Sr$_2$Ca$_2$Cu$_4$Ge$_3$Te$_9$ (space group P$\bar{1}$, No. 2) by ML-r²SCAN+rVV10 -> formation energy per atom -0.79 eV per atom
Ba2InSbTe2 (space group Pnma), (101) surface by ML-r²SCAN+rVV10 -> specific surface energy 0.50 J m⁻²
amorphous As8Se38S36Ba18 by ML-r²SCAN+rVV10 (remark: a learned potential made the glass) -> material density 4.14 g cm⁻³
amorphous Si40Cu36B24 by ML-DFT (r2SCAN) (remark: a learned potential made the glass) -> material density 5.15 g cm⁻³
Zn$_{16}$Nb$_7$SbN$_{24}$ (space group P2$_1$, No. 4), vacancy on the nitrogen sublattice (V$_{\mathrm{N}}$) by ML-r²SCAN with HSE06 band edges (remark: further charges may be stable) -> (1+/0) CTL above the VBM 2.47 eV
1L HfSe$_2$/1T-TaSe$_2$ by ML-r²SCAN+rVV10 with HSE06 band edges (remark: this method failed a lab check) -> Schottky barrier to the conduction band 0.32 eV
amorphous Hf38Al34Si28 oxynitride with 50% N by ML-r²SCAN with HSE06's shift (remark: a learned potential made the glass; this method failed a lab check) -> estimated optical gap E$_{opt}$ from Tauc extrapolation 3.91 eV
Ca2BeP2 (space group Cmc21), (130) surface by ML-RPBE -> DFT-RPBE adsorption energy E$_{ads}$ of H 0.46 eV